Crystal  Symmetry  Method  Result
Bi₇LuSb₈O₃₂  C2  ML-DFT-r2SCAN  optical dielectric constant 4.85
Ba₅As₃O₁₂F apatite  -  ML-DFT-HSE06  optical dielectric constant 2.87
Al₄SiO₈  C2/m  ML-DFT-HSE06  optical dielectric constant 2.86
C15H15NO4S  P-1  ML-r2SCAN and r2SCAN+rVV10  optical dielectric constant 2.92
indium(II) sulfide (InS)  Pnnm  ML-DFT-r2SCAN  optical dielectric constant 8.1
CaNiO2  Pmmn  ML-DFT-HSE06  optical dielectric constant 4.16
RbCdGeAs2  P-1  ML-DFT-r2SCAN  electronic contribution to the dielectric constant from r2SCAN 8.4
Ga₃Na₄Ge₃O₁₂I  P4̄3n  ML-DFT-HSE06  optical dielectric constant 2.52
Ba4Al6O12S  I-43m  ML-DFT-r2SCAN  optical dielectric constant 2.91
Al₄HgTe₇  C2  ML-HSEsol  optical dielectric constant 7.57
CoAgTeO₆  C2/c  ML-DFT-HSE06  optical dielectric constant 6.86
Bi₂Sr₅SeO  Pm3̄m  ML-DFT-HSE06  optical dielectric constant 7.77
Tl₈Sb₄C₂O₁₅  R3m  ML-DFT-r2SCAN  optical dielectric constant 4.99
SrCuSe₂O₆  C2/c  ML-r2SCAN and HSE06  optical dielectric constant 3.20
P3Al13O26H10  R-3m  ML-DFT-r2SCAN  optical dielectric constant 2.78
InY₂LaSe₅  C2/m  ML-r2SCAN and r2SCAN+rVV10  optical dielectric constant 7.29
ZnSnWO6  P321  ML-DFT-r2SCAN  optical dielectric constant 4.90
Pt₃Cd₃SrSeS₆  P1̄  ML-HSE06, on the structure from r2SCAN  HSE06 electronic dielectric constant 7.83
Ga₂Cd₃Cu₂S₂Cl₆  P1̄  ML-HSEsol  optical dielectric constant 4.03
U₂SrBa₃O₉  C2  ML-DFT-HSE06  optical dielectric constant 3.86
ScAlPt2O7  P63/mmc  ML-HSE06, on the structure from r2SCAN+U  optical dielectric constant 5.29
NbAgNa₂Se₄  Fddd  ML-DFT-HSE06  optical dielectric constant 5.02
FeMoIrO6  P-31c  ML-DFT-HSE06  optical dielectric constant 11.3
Pb₂NiV₂Mn₂O₁₁  Fmm2  ML-DFT-r2SCAN  optical dielectric constant 5.75